Rough figures, taken from calculations and perturbed at random

{"compound": "hexagonal lanthana", "system": "(Hf_La + Vac_La) complex", "method": "approximate hybrid DFT (HSE06)", "remark": "Hf_La–v_La(-4) may not be converged", "transition level above valence band (-3/-4) [eV]": 4.93}
{"compound": "aluminum nitride", "system": "(O_N + O_N) complex", "method": "approximate hybrid DFT (HSE06)", "transition level above valence band (0/-2) [eV]": 5.58}
{"compound": "monoclinic hafnia", "space_group": "#14", "system": "(In_Hf + Cuᵢ) complex", "method": "approximate hybrid DFT (HSE06)", "transition level above valence band (+2/+1) [eV]": 0.41}
{"compound": "HZO", "space_group": "#7", "system": "(C_O + Vac_O) complex, ordered alloy structure", "method": "approximate hybrid DFT (HSE06)", "transition level above valence band (-2/-4) [eV]": 4.85}
{"compound": "α-aluminum oxide", "system": "(Hf_Al + Zn_Al) complex", "method": "approximate hybrid DFT (HSE06)", "transition level above valence band (+2/+1) [eV]": -0.13}
{"compound": "hafnon (hafnium silicate)", "system": "(P_Si + Hᵢ) complex", "method": "approximate hybrid DFT (HSE06)", "remark": "some electrons of P_Si–H_i(-4) may be the host's own", "transition level above valence band (-2/-4) [eV]": 6.85}
{"compound": "diamond cubic Si", "space_group": "Fd-3m", "system": "Bi on Si's site", "method": "approximate hybrid DFT (HSE06)", "transition level above valence band (+1/0) [eV]": 1.02}
{"compound": "Cu2O", "space_group": "Pn-3m", "system": "Mg on Cu's site next to Zn on Cu's site", "method": "approximate hybrid DFT (HSE06)", "remark": "the host may rearrange around Mg_Cu–Zn_Cu(+1)", "transition level above valence band (+2/+1) [eV]": 0.57}
{"compound": "4H-SiC", "space_group": "P63mc", "system": "interstitial H next to interstitial N", "method": "approximate hybrid DFT (HSE06)", "transition level above valence band (+1/0) [eV]": 0.99}
{"compound": "2H-tungsten diselenide", "system": "N_Se center", "method": "approximate hybrid DFT (HSE06)", "remark": "at or just beyond a band edge in HSE06", "transition level above valence band (+1/0) [eV]": 0.6}
{"compound": "wurtzite ZnO", "space_group": "P63mc", "system": "vacancy of Zn next to interstitial H", "method": "approximate hybrid DFT (HSE06)", "transition level above valence band (+1/0) [eV]": -0.07}